Approximate values from a learned model.

CaZrO3/NaSbO3 on BaTiO3(001) by an ML model of a dielectric-dependent hybrid + spin-orbit coupling (remark: this method failed a lab check) => conduction band lineup (second layer measured from the first layer) -3.59 eV
Cs2YSnAuSeS6 (P23, cubic), (211) face by ML-r2SCAN+rVV10 => ionization potential 4.66 eV
GaN/In0.125Al0.375Ga0.5N, (10−10) orientation, at the in-plane lattice constant of AlN by ML-HSE06 + spin-orbit coupling (remark: this method failed a lab check) => conduction band lineup (second layer measured from the first layer) -0.02 eV
interface between K and 4H-SiC(0001) by ML-r2SCAN with HSE06 band edges (remark: this method failed a lab check) => n-type Schottky barrier 0.94 eV
KAgIBr6 (P1, triclinic) by ML-r2SCAN+rVV10 => conduction-band effective mass 3.1 mₑ
thiospinel MnCo2S4, V_Mn^{0}, μ_Mn at the Mn-rich limit by ML-r2SCAN meta-GGA => ΔEf 3.25 eV
CsRbLu2O4 (P-6m2) by ML-HSE06 hybrid DFT => ΔHf -2.71 eV/atom
Cu2HgSnS4 (I-42m, tetragonal), F_S by ML-HSE06 hybrid DFT (remark: further charges may be stable) => trap level Et − Ev (0/+) 0.68 eV
Ca2NiSbO6 (P2_1/m, monoclinic) by ML-r2SCAN+U => ΔHf -2.19 eV/atom
YPd2Ti6Au4 (Immm), (001) surface by ML-BEEF-vdW, on RPBE's structures => O adsorption energy (BEEF-vdW) -1.87 eV
Mg3ScN2 (Immm, orthorhombic) by ML-r2SCAN, quasi-harmonic to first order => r²SCAN orientation-averaged coefficient of linear thermal expansion at room temperature 11.2 ×10⁻⁶ K⁻¹
Ce12MgSc2Al (Amm2, orthorhombic) by ML-r2SCAN meta-GGA => shear modulus of elasticity 23.3 GPa
AgInMo3O8 (P3m1, trigonal), V_O by ML-DD-RSH-CAM (remark: further charges may be stable) => trap level Et − Ev (0/+) 1.12 eV
Hg3(SeO4)(TeO3)2 (P21) by ML-r2SCAN+rVV10 => conduction-band effective mass 0.96 mₑ
CuP10 (P-1, triclinic), C_P by ML-HSE06 hybrid DFT (remark: further charges may be stable) => trap level Et − Ev (-/0) 0.49 eV
a-Hf0.7Ba0.3O1.7/GaN insulator-semiconductor interface by ML-r2SCAN with hybrid band edges (remark: a learned potential made the glass; this method failed a lab check) => conduction-edge offset (insulator minus the semiconductor) 1.95 eV
interface between NbH2 and CdZnTe2(001) by ML-r2SCAN with HSE06 band edges (remark: this method failed a lab check) => n-type Schottky barrier 0.59 eV
palladium in hexagonal close-packed cobalt at 600 K by ML-r2SCAN meta-GGA => ΔG_seg (bulk → GB) -0.26 eV
Ti8Au2C3H3 (P-3m1, trigonal) by ML-r2SCAN meta-GGA => bare plasma frequency ωpl 2.58 eV
Sr2Co3O4Br2 (I4/mmm, tetragonal) by ML-HSE06 hybrid DFT => ε_inf 3.89
TiNiSb2 (P-3m1) by ML-r2SCAN meta-GGA (remark: without LO-TO splitting) => highest Γ-point phonon frequency 249 cm⁻¹
amorphous Sn32Zr24In23Si21 oxide by ML-r2SCAN with HSE06's shift (remark: a learned potential made the glass; this method failed a lab check) => estimated Tauc gap energy ET 3.65 eV
PrAuIn (P-62m, hexagonal) by ML-r2SCAN meta-GGA (remark: 4f levels left out) => estimated electronic band gap 0.00 eV
Li2UV2Se6 (C2/m, monoclinic) by ML-r2SCAN, quasi-harmonic to first order => r²SCAN orientation-averaged coefficient of linear thermal expansion at room temperature 19.2 ×10⁻⁶ K⁻¹